Estimates, from a fitted model

# ML-estimated total thermal conductivity [W m⁻¹ K⁻¹]; ML-estimated formation energy [eV/atom]; ML-estimated bulk modulus B [GPa]
La₂P₁₂Os₂₅: 9.2 -0.28 282
CsPH₆: 1.43 -0.12 7.4
NaLa₂ZnP₃O₁₂: 1.65 -3.00 90
Ba3YbZr3PS13: 0.84 -1.88 48.3
Cu₃GeN₇: 4.57 0.51 41.8
Gd2.97Mg0.03Fe5O12: 4.58 -2.55 158
CdTiS3: 1.16 -1.14 71
BiTeAsS₂: 0.66 -0.22 38.9
CuCd₀.₃Ge₁.₇S₄: 1.71 -0.47 46.8
Mg₃SnTe₄ (No. 123): 1.09 -0.82 38.8
FeBaP₀.₈₂Si₀.₁₈: 1.65 -0.76 53
BeZn₂S₃: 7.0 -1.10 86
Na3BiSe3: 0.67 -0.93 24.1
LiY₀.₁₁Lu₀.₈₉F₄: 4.01 -4.03 86
MgCO₂.₁S₀.₉: 4.71 -1.79 64
LiY₀.₅₉Er₀.₄₁F₄: 4.01 -4.05 82
BaO5SeTe: 1.18 -1.75 35.2
KTm(SO₄)₂: 2.19 -2.36 44.9
YZrTl3S5: 0.82 -1.37 41.2
Rb₃I₂Br: 1.59 -1.81 12.3
SrFCaBiS3: 1.00 -2.00 49.6
PtV₂As₂: 4.17 -0.54 136
NiPO₅H₃: 3.46 -1.65 63
Tm₅(SnAs)₂: 8.4 -1.13 73
LiGd₀.₀₈Lu₀.₉₂F₄: 4.01 -4.04 86
B2Re5P: 15.9 -0.29 347
Hf3B2Al4: 33.4 -0.61 142
Ni₂AgTe₄: 11.0 -0.21 67
SiCu₃: 84 -0.09 145
Li₂ZrTeSe₆ (No. 146): 0.97 -0.92 32.0
FeLaS₃: 1.58 -1.56 75
CrSbO3: 3.18 -1.89 106